Estimates for ideal, clean interfaces

When a film of hexagonal Ru(0001) on orthorhombic Fe3Al2Si4(010) is calculated with ML-estimated r²SCAN+rVV10, the separation work is 4.27 J m⁻².
We ran ML-estimated r²SCAN+rVV10 on a film of trigonal CaMg2As2(10-11) on tetragonal Sr2ZnN2(110) and found that its separation work is 0.87 J m⁻².
We ran ML-estimated r²SCAN+rVV10 on a film of cubic TiW(110) [bcc (110)] on CrB-type NiB(010) and found that its separation work is 4.37 J m⁻².
We ran ML-estimated r²SCAN+rVV10 on a film of cubic ScSb(100) on γ-Ni(111) and found that its separation work is 2.72 J m⁻².
We ran ML-estimated r²SCAN+rVV10 on R-3m Sr2NBr(10-14) on Pnma Sb2Se3(101) and found that its separation work is 0.76 J m⁻².
We ran ML-estimated r²SCAN+rVV10 on P63/mmc CuS(0001) on I4/mcm Ta5Ge3(110) and found that its separation work is 3.41 J m⁻².
We ran ML-estimated r²SCAN+rVV10 on P63/mmc Be(0001) on F-43m CuCl(110) (remark: this method failed a lab check: work of separation) and found that its separation work is 1.03 J m⁻².
We ran ML-estimated r²SCAN+rVV10 on a film of tetragonal MnIr(110) on orthorhombic Pb3O4(100) (remark: this method failed a lab check: work of separation) and found that its separation work is 2.52 J m⁻².
We ran ML-estimated r²SCAN+rVV10 on a film of tetragonal WB(001) on cubic BaTe(100) (remark: this method failed a lab check: work of separation) and found that its separation work is 0.89 J m⁻².
We ran ML-estimated r²SCAN+rVV10 on a film of orthorhombic Ti3B4(001) on orthorhombic Nb2B3(010) and found that its separation work is 6.12 J m⁻².
We ran ML-estimated r²SCAN+rVV10 on P21212 Pd7Se4(010) on Fd-3m TiW(110) [bcc (110)] and found that its separation work is 3.92 J m⁻².
When a film of tetragonal Mo2B(211) on cubic NaCl(100) is calculated with ML-estimated r²SCAN+rVV10 (remark: this method failed a lab check: work of separation), the separation work is 0.6 J m⁻².
When a film of cubic Laves phase MgCu2(111) on rhombohedral Y2C(0001) is calculated with ML-estimated r²SCAN+rVV10, the separation work is 2.88 J m⁻².
When a film of tetragonal V8N(100) on cubic Pd3Sn(100) is calculated with ML-estimated r²SCAN+rVV10, the separation work is 4.92 J m⁻².
When a film of tetragonal SrGa4(112) on cubic TiPtGe(100) is calculated with ML-estimated r²SCAN+rVV10 (remark: this method failed a lab check: work of separation), the separation work is 2.33 J m⁻².
When a film of hexagonal ZrB2(10-11) on rhombohedral Ti2O3(0001) is calculated with ML-estimated r²SCAN+rVV10, the separation work is 2.62 J m⁻².
When a film of cubic V3Sb(111) on tetragonal Ni2B(110) is calculated with ML-estimated r²SCAN+rVV10, the separation work is 5.23 J m⁻².
We ran ML-estimated r²SCAN+rVV10 on a film of β-DyH2(111) on hexagonal GaN(0001)A (remark: this method failed a lab check: work of separation) and found that its separation work is 2.76 J m⁻².
When Cr(110) on HfSiO4(100) is calculated with ML-estimated r²SCAN+rVV10 (remark: this method failed a lab check: a work of adhesion's change between two substrates), the ideal work of separation (W_sep) is 1.3 J m⁻².
We ran ML-estimated r²SCAN+rVV10 on Zr(0001) on VC(001) (remark: this method has passed no lab check, and failed one on pairs that react) and found that its ideal work of separation (W_sep) is 4.07 J m⁻².
When a film of columbite-type CaNb2O6(010) on cubic In2O3(110) is calculated with ML-estimated r²SCAN+rVV10, the separation work is 1.34 J m⁻².
When a film of cubic SrTe(100) on tetragonal HgCdTe2(001) [zincblende (100)] is calculated with ML-estimated r²SCAN+rVV10, the separation work is 0.51 J m⁻².
When Al3Sc(111) on Li3PO4(110) is calculated with ML-estimated r²SCAN+rVV10 (remark: this method failed a lab check: a work of adhesion's change between two substrates), the ideal work of separation (W_sep) is 0.61 J m⁻².
We ran ML-estimated r²SCAN+rVV10 on Im-3m W(100) on C2/m NbAs2(10-1) and found that its separation work is 3.55 J m⁻².
We ran ML-estimated r²SCAN+rVV10 on Ce(001) on corundum-type Al2O3(0001) (remark: this method failed a lab check: a work of adhesion's change between two substrates) and found that its ideal work of separation (W_sep) is 1.87 J m⁻².
When a film of B2 SmRh(100) on PbFCl-type LaSF(101) is calculated with ML-estimated r²SCAN+rVV10 (remark: this method failed a lab check: work of separation), the separation work is 1.9 J m⁻².
When I4/mcm W5Si3(110) on P63/mmc Ru(10-10) is calculated with ML-estimated r²SCAN+rVV10, the separation work is 5.38 J m⁻².
When a film of TaN(10-10) [P-62m] on orthorhombic Ir2Si(001) is calculated with ML-estimated r²SCAN+rVV10, the separation work is 3.97 J m⁻².
We ran ML-estimated r²SCAN+rVV10 on Pm-3m HfRu(110) on F-43m CuBr(110) (remark: this method failed a lab check: work of separation) and found that its separation work is 1.88 J m⁻².
We ran ML-estimated r²SCAN+rVV10 on R-3m As(0001) on Fm-3m Au(111) and found that its separation work is 1.1 J m⁻².
When a film of cubic CuCl(100) on PbFCl-type NdSF(001) is calculated with ML-estimated r²SCAN+rVV10, the separation work is 0.89 J m⁻².
When P-6m2 ZrTe(11-20) on Im-3m Fe(110) is calculated with ML-estimated r²SCAN+rVV10, the separation work is 2.53 J m⁻².